Surrogate-model predictions

Q: What does estimated hybrid DFT (HSE06) give for the tungsten–cobalt complex (W_La–Co_i) in A-type La2O3 (remark: shallow levels aren't counted)?
A: The (+/0) donor level above the valence band is 4.03 eV.

Task: estimate the ML-estimated DFT (r2SCAN) result for interstitial nitrogen (N_i) diffusion in 4H-SiC (P63mc) (+1 charge state).
Answer: migration barrier 2.1 eV

Task: estimate the ML-estimated hybrid DFT (HSE06) result for interstitial bromine (Br_i) diffusion in AlN (+3 charge state).
Answer: migration barrier 2.04 eV

Task: estimate the ML-predicted hybrid DFT (HSE06) result for the lithium–niobium complex (Li_Zr–Nb_Zr) in monoclinic ZrO2.
Answer: binding energy for Li_Zr^{3-} + Nb_Zr^{+} ⇌ (Li_Zr-Nb_Zr)^{2-} (isolated defects minus complex) 0.85 eV

Q: What does ML-hybrid DFT (HSE06) give for the titanium–copper complex (Ti_Hf–Cu_i) in monoclinic HfO2?
A: The binding energy for Ti_Hf^{0} + Cu_i^{3+} ⇌ (Ti_Hf-Cu_i)^{3+} (isolated defects minus complex) is 0.52 eV.

Task: estimate the surrogate hybrid DFT (HSE06) result for the iron–lanthanum complex (Fe_Ga–La_Ga) in beta-Ga2O3 (C2/m).
Answer: binding energy for neutral defects (isolated defects minus complex) 0.1 eV

Task: estimate the ML-estimated DFT (r2SCAN) result for interstitial nitrogen (N_i) diffusion in Si (neutral).
Answer: migration barrier 1.04 eV

Task: estimate the ML-estimated hybrid DFT (HSE06) result for the beryllium–zirconium complex (Be_Ga–Zr_Ga) in GaSb.
Answer: binding energy for p-type limit, E_F = E_v (isolated defects minus complex) 0.26 eV

Task: estimate the ML-hybrid DFT (HSE06) result for the sulfur–strontium complex (S_O–Sr_Hf) in ordered Hf0.5Zr0.5O2 (Pc) (ordered mixed crystal) (remark: shallow levels aren't counted).
Answer: (4+/2+) transition level above the valence band 1.59 eV

Q: What does ML-estimated DFT (r2SCAN) give for diffusion of zirconium-site cadmium via zirconium vacancies in rock salt ZrN (Fm-3m)?
A: The migration barrier is 3.39 eV.

Q: What does ML-estimated hybrid DFT (HSE06) give for a vacancy of Si next to interstitial Fe in beta-Si3N4 (P63/m) (remark: shallow levels aren't counted)?
A: The (2+/0) transition level above the valence band is 0.68 eV.

Task: estimate the ML-hybrid DFT (HSE06) result for the lithium–silicon complex (Li_Al–Si_Al) in corundum (Al2O3).
Answer: binding energy for p-type limit, E_F = E_v (isolated defects minus complex) -0.16 eV

Q: What does ML-estimated hybrid DFT (HSE06) give for the sulfur–sulfur complex (S_As–S_As) in zinc blende BAs (remark: shallow levels aren't counted)?
A: The (2+/0) transition level above the valence band is 1.08 eV.

Q: What does ML-hybrid DFT (HSE06) give for the beryllium–oxygen complex (Be_Si–O_i) in quartz (SiO2) (P3221)?
A: The binding energy for Be_Si^{2-} + O_i^{0} ⇌ (Be_Si-O_i)^{2-} (isolated defects minus complex) is 0.65 eV.

Q: What does ML-hybrid DFT (HSE06) give for Te on O's site next to Te on O's site in InGaZnO4 (P2/m) (an ordered alloy)?
A: The binding energy for Te_O^{+} + Te_O^{2+} ⇌ (Te_O-Te_O)^{3+} (isolated defects minus complex) is 0.59 eV.

Task: estimate the ML-estimated hybrid DFT (HSE06) result for Li on Mo's site next to a vacancy of Mo in 2H-MoS2 (P63/mmc).
Answer: binding energy for neutral defects (isolated defects minus complex) 2.1 eV

Task: estimate the surrogate hybrid DFT (HSE06) result for Br on O's site next to interstitial N in rutile GeO2 (P42/mnm) (remark: shallow levels aren't counted).
Answer: (+/0) donor level below the conduction band 1.85 eV

Q: What does estimated hybrid DFT (HSE06) give for the tin–copper complex (Sn_Ga–Cu_i) in GaN?
A: The binding energy for Sn_Ga^{+} + Cu_i^{+} ⇌ (Sn_Ga-Cu_i)^{2+} (isolated defects minus complex) is -0.42 eV.

Task: estimate the ML-predicted DFT (r2SCAN) result for interstitial helium (He_i) diffusion in orthorhombic Si2N2O (Cmc21) (-2 charge state).
Answer: migration barrier 0.97 eV

Task: estimate the estimated DFT (r2SCAN) result for interstitial cobalt (Co_i) diffusion in zinc blende ZnS (F-43m) (+3 charge state).
Answer: migration barrier 1.03 eV

Q: What does surrogate hybrid DFT (HSE06) give for the nitrogen–zinc complex (N_Ge–Zn_Ge) in Ge?
A: The binding energy for neutral defects (isolated defects minus complex) is 1.72 eV.

Task: estimate the ML-predicted DFT (r2SCAN) result for interstitial selenium (Se_i) diffusion in InP (+2 charge state).
Answer: migration barrier 1.28 eV

Q: What does surrogate hybrid DFT (HSE06) give for Zn on Sr's site next to interstitial Li in tetragonal SrTiO3 (I4/mcm)?
A: The binding energy for Fermi level at the host's own trapped hole's level (isolated defects minus complex) is 0.41 eV.

Q: What does ML-predicted hybrid DFT (HSE06) give for Sr on Ti's site next to interstitial N in rutile TiO2 (P42/mnm) (remark: shallow levels aren't counted)?
A: The (0/-) acceptor level above the valence band is 1.57 eV.